Surrogate-model predictions

When a V_Hf vacancy beside W on the Hf site in polar orthorhombic HfO2 (space group Pca21) is calculated with surrogate HSE06, the complex binding energy, W_Hf(+2) + v_Hf(0) → W_Hf–v_Hf(+2) is 0.19 eV.